Within an ML model of the study of adsorption in HSE06+D4 (starting from r2SCAN's structures), the (110) surface of HfTiFe2 (P4/mmm) is found to have an adsorption energy of H by HSE06+D4 of -1.35 eV.
Within ML-r2SCAN+rVV10, monolayer PbI2 on Ir(111) is found to have a unrelaxed work of separation of 0.45 J/m².
Within ML-r2SCAN+rVV10, a Cu3Au(111)/Ga2O3(0001) (corundum structure) stack (remark: this method failed a lab check) is found to have a work of separation of 1.24 J/m².
Paired Ag-on-Mg and Mg-on-Ag antisites in MgAg (P4/nmm, tetragonal) (charge: 0) was studied in ML-r²SCAN, where its energy to exchange two nearby atoms equals 0.74 eV.